Calculated results with some random noise added

compound, space group, system, method, remark, result
corundum (Al2O3), -, C(O)-Ga(Al) complex, approximate HSE06, C_O–Ga_Al(+6) may not be converged; C_O–Ga_Al(+4) may not be converged, transition level ε(+4/+6) measured from the VBM 1.07 eV
wurtzite GaN, P63mc, B on Ga's site next to Cd on Ga's site, approximate HSE06, -, transition level ε(0/+1) measured from the VBM 0.01 eV
baddeleyite (ZrO2), -, Sc(Zr)-H(i) complex, approximate HSE06, -, "complex binding energy (Fermi energy at mid-gap, > 0 is attractive) 0.31 eV"
HfZrO4, Pc, "Al on Zr's site next to W on Hf's site, an ordered alloy", approximate HSE06, -, "complex binding energy (neutral pair from neutral constituents, > 0 is attractive) 3.1 eV"
monoclinic Ga2O3, -, Mo(Ga), approximate HSE06, -, transition level ε(+2/+3) measured from the VBM 1.15 eV
4H-SiC, P6_3mc, Ge(Si)-C(i) complex, approximate HSE06, -, "complex binding energy (Ge(Si) (q = 0) + C(i) (q = +2) → (Ge(Si)–C(i)) (q = +2), > 0 is attractive) -0.48 eV"
monoclinic HfO2, P21/c, Ca on Hf's site next to N on O's site, approximate HSE06, the host may rearrange around Ca_Hf–N_O(+5); Ca_Hf–N_O(+5) may not be converged; the host may rearrange around Ca_Hf–N_O(+4); Ca_Hf–N_O(+4) may not be converged, transition level ε(+4/+5) measured from the VBM 0.33 eV
zircon-type HfSiO4, I4_1/amd, "P(i) diffusion, q = -1", approximate r2SCAN, -, barrier to migration in the [0 0 1] direction 0.96 eV
Si, -, Ge(Si)-P(Si) complex, approximate HSE06, -, "complex binding energy (Fermi energy at the valence band edge, > 0 is attractive) 0.3 eV"